Estimates for ideal, clean interfaces

compound	functional	work of separation [J/m²]
RbGeI$_3$(100) covered by Sb$_2$Se$_3$(100)	ML-r2SCAN+rVV10	0.28
Ti$_3$AlC$_2$(0001) covered by TiW(111) [bcc (111)]	ML-r2SCAN+rVV10	4.26
MgMoN$_2$(10$\bar{1}$2) covered by RbGeI$_3$(100)	ML-r2SCAN+rVV10	0.71
TbZn(110) covered by ScAl$_3$(111)	ML-r2SCAN+rVV10	2.22